- CsGa2NaTe3 (C2/m): ML-DD-r²SCANH with spin-orbit coupling E_g^dir − E_g (DD-r2SCANH) 0.030 eV
- BaSr3Zr2Se6O2 (C2/c): ML-DD-r²SCANH with spin-orbit coupling E_g^dir − E_g (DD-r2SCANH) 0.023 eV
- AgAlS3Zn (I-42d): ML-DD-r²SCANH with spin-orbit coupling E_g^dir − E_g (DD-r2SCANH) 0.036 eV
- Ag2S3Si (Cmc21): ML-DD-r²SCANH with spin-orbit coupling E_g^dir − E_g (DD-r2SCANH) 0.311 eV
- IrO32Zr15 (P1): ML-DD-r²SCANH with spin-orbit coupling E_g^dir − E_g (DD-r2SCANH) 0.030 eV
- BaZnAl2S5 (Pna21): ML-DD-r²SCANH with spin-orbit coupling E_g^dir − E_g (DD-r2SCANH) 0.006 eV
- Cs3SrBiZrTe3 (P21/c): ML-DD-r²SCANH with spin-orbit coupling E_g^dir − E_g (DD-r2SCANH) 0.015 eV
- GeHfO5Sr (C2/c): ML-DD-r²SCANH with spin-orbit coupling E_g^dir − E_g (DD-r2SCANH) 0.012 eV
- Ba2FP7 (P21/m): ML-DD-r²SCANH with spin-orbit coupling E_g^dir − E_g (DD-r2SCANH) 0.142 eV
- Cu3RbTe2 (C2/m): ML-DD-r²SCANH with spin-orbit coupling E_g^dir − E_g (DD-r2SCANH) 0.019 eV
- Mg3Te2O9 (P4/mmm): ML-DD-r²SCANH with spin-orbit coupling E_g^dir − E_g (DD-r2SCANH) 0.003 eV
- As2B2Cd3P2 (P1): ML-DD-r²SCANH E_g^dir − E_g (DD-r2SCANH) 0.045 eV
- F6Ga3NaO6Se2 (P63mc): ML-DD-r²SCANH with spin-orbit coupling E_g^dir − E_g (DD-r2SCANH) 0.035 eV
- BrCl3La4O4 (P4mm): ML-DD-r²SCANH E_g^dir − E_g (DD-r2SCANH) 0.012 eV
- AlCl2Cs (Pna21): ML-DD-r²SCANH with spin-orbit coupling E_g^dir − E_g (DD-r2SCANH) 0.016 eV
- BeCdCu4Ge2S2Se6 (P-1): ML-DD-r²SCANH with spin-orbit coupling E_g^dir − E_g (DD-r2SCANH) 0.004 eV